Surrogate-model predictions

At the ML-predicted r2SCAN+rVV10 level, Ti4O5(100)/tetragonal YSi2(103) shows an ideal work of separation of 1.9 J m-2.
At the ML-predicted r2SCAN+rVV10 level, NbSe2(0001)/Ti5Si4(100) shows an ideal work of separation of 1.94 J m-2.
At the ML-predicted r2SCAN+rVV10 level, SrZn2P2(0001)/cubic CdS(111)B shows an ideal work of separation of 1 J m-2.
According to ML-predicted r2SCAN+rVV10, Ti6Ge5(010)/Gd2BiO2(001) has an ideal work of separation of 2.33 J m-2.
According to ML-predicted r2SCAN+rVV10, Sn(100)/MgB7(010) (remark: this method failed a lab check: work of separation) has an ideal work of separation of 2.08 J m-2.
At the ML-predicted r2SCAN+rVV10 level, the interface between Os(0001) and rhombohedral MoB2-type MoB2(01−12) (remark: this method has passed no lab check, and failed one on pairs that react) shows an ideal work of separation of 4.07 J m-2.
At the ML-predicted r2SCAN+rVV10 level, Fm-3m Ni(110) on Fd-3m LuRh2(110) shows an ideal work of separation of 3.92 J m-2.
According to ML-predicted r2SCAN+rVV10, Pm-3m SmRh(110) on P63/mmc Co(0001) has an ideal work of separation of 3.24 J m-2.
According to ML-predicted r2SCAN+rVV10, Sn(100)/TiGe2(111) has an ideal work of separation of 1.11 J m-2.
At the ML-predicted r2SCAN+rVV10 level, KLaS2(0001)/BaSe3(001) shows an ideal work of separation of 0.28 J m-2.
According to ML-predicted r2SCAN+rVV10, BaF2(110)/AlInAs2(112) [zincblende (110)] has an ideal work of separation of 0.89 J m-2.
According to ML-predicted r2SCAN+rVV10, P-31m Li2ZrF6(10-10) on Ibam Ba2ZnAs2(010) has an ideal work of separation of 0.62 J m-2.